Within ML-r²SCAN+rVV10, Bi36Ge18Se46 glass (remark: a learned potential made the glass) is found to have a formation energy of -0.18 eV/atom.
Within ML-r²SCAN+rVV10, Ge–B–N–H glass (43 at.% Ge, 15 at.% B, 21 at.% N and 21 at.% H, density 2.093 g/cm³) (remark: a learned potential made the glass) is found to have a formation energy of -0.17 eV/atom.
amorphous Ge26Ga20S54 was studied in ML-r²SCAN+rVV10 (remark: a learned potential made the glass), where its formation energy equals -0.40 eV/atom.
amorphous In91Sn6W3 oxide was studied in ML-r²SCAN+rVV10 (remark: a learned potential made the glass), where its formation energy equals -1.80 eV/atom.
glassy Co51Cu49 was studied in ML-r2SCAN (remark: a learned potential made the glass), where its formation energy equals 0.17 eV/atom.
Within ML-r²SCAN+rVV10, Zr0.43B0.26Ba0.24W0.07O1.7 glass (remark: a learned potential made the glass) is found to have a formation energy of -3.23 eV/atom.
Within ML-r²SCAN+rVV10, HfLaZrOxNy glass (Hf:La:Zr = 50:33:17, O:N = 87:13) (remark: a learned potential made the glass) is found to have a formation energy of -3.46 eV/atom.
Within ML-r²SCAN+rVV10, amorphous C42Si58 at 2.342 g/cm³ (remark: a learned potential made the glass) is found to have a formation energy of 0.33 eV/atom.
Zr0.62Al0.38O1.81 glass was studied in ML-r²SCAN+rVV10 (remark: a learned potential made the glass), where its formation energy equals -3.51 eV/atom.
PSrOxNy glass (P:Sr = 85:15, O:N = 52:48) was studied in ML-r²SCAN+rVV10 (remark: a learned potential made the glass), where its formation energy equals -1.71 eV/atom.
Within ML-r²SCAN+rVV10, Al0.66Ti0.25La0.09O1.625 glass (remark: a learned potential made the glass) is found to have a formation energy of -3.31 eV/atom.
Within ML-r²SCAN+rVV10, AlHfOxNy glass (Al:Hf = 57:43, O:N = 67:33) (remark: a learned potential made the glass) is found to have a formation energy of -2.75 eV/atom.
Within ML-r²SCAN+rVV10, Zn0.5Si0.3Nb0.2O1.6 glass (remark: a learned potential made the glass) is found to have a formation energy of -2.40 eV/atom.
Hf0.53Y0.29Al0.18O1.765 glass was studied in ML-r²SCAN+rVV10 (remark: a learned potential made the glass), where its formation energy equals -3.70 eV/atom.
Zn0.58Ga0.3Hf0.12O1.27 glass was studied in ML-r²SCAN+rVV10 (remark: a learned potential made the glass), where its formation energy equals -2.04 eV/atom.
As15S74Sn11 glass was studied in ML-r²SCAN+rVV10 (remark: a learned potential made the glass), where its formation energy equals -0.09 eV/atom.
Y0.58Hf0.34Nb0.08O1.75 glass was studied in ML-r²SCAN+rVV10 (remark: a learned potential made the glass), where its formation energy equals -3.75 eV/atom.
glassy Al32B32Fe36 was studied in ML-r2SCAN (remark: a learned potential made the glass), where its formation energy equals -0.05 eV/atom.
Within ML-r²SCAN+rVV10, ZnYOxNy glass (Zn:Y = 58:42, O:N = 70:30) (remark: a learned potential made the glass) is found to have a formation energy of -2.11 eV/atom.
K0.58La0.42O0.92 glass was studied in ML-r²SCAN+rVV10 (remark: a learned potential made the glass), where its formation energy equals -2.66 eV/atom.
Within ML-r²SCAN+rVV10, Ca0.38Si0.37Al0.25O1.495 glass (remark: a learned potential made the glass) is found to have a formation energy of -3.22 eV/atom.
amorphous Ta79Pb15Nb6 oxide was studied in ML-r²SCAN+rVV10 (remark: a learned potential made the glass), where its formation energy equals -2.87 eV/atom.
As19Ge38Se22Te21 glass was studied in ML-r²SCAN+rVV10 (remark: a learned potential made the glass), where its formation energy equals -0.01 eV/atom.
Within ML-r²SCAN+rVV10, Al0.59Zr0.38Hf0.03O1.705 glass (remark: a learned potential made the glass) is found to have a formation energy of -3.42 eV/atom.
Within ML-r²SCAN+rVV10, La0.65Pb0.29Nb0.06O1.415 glass (remark: a learned potential made the glass) is found to have a formation energy of -3.00 eV/atom.
Within ML-r²SCAN+rVV10, amorphous In60Ti23Ge17 oxide (remark: a learned potential made the glass) is found to have a formation energy of -2.15 eV/atom.
Within ML-r²SCAN+rVV10, SiSrOxNy glass (Si:Sr = 91:9, O:N = 50:50) (remark: a learned potential made the glass) is found to have a formation energy of -1.97 eV/atom.
Within ML-r²SCAN+rVV10, Ti0.63Al0.27La0.1O1.815 glass (remark: a learned potential made the glass) is found to have a formation energy of -3.36 eV/atom.
Within ML-r²SCAN+rVV10, SiCaBOxNy glass (Si:Ca:B = 71:17:12, O:N = 59:41) (remark: a learned potential made the glass) is found to have a formation energy of -2.17 eV/atom.
amorphous Ge11Sb6Te83 was studied in ML-r²SCAN+rVV10 (remark: a learned potential made the glass), where its formation energy equals 0.09 eV/atom.
SiHfOxNy glass (Si:Hf = 80:20, O:N = 45:55) was studied in ML-r²SCAN+rVV10 (remark: a learned potential made the glass), where its formation energy equals -1.97 eV/atom.
Sn0.83Ta0.17O2.085 glass was studied in ML-r²SCAN+rVV10 (remark: a learned potential made the glass), where its formation energy equals -1.96 eV/atom.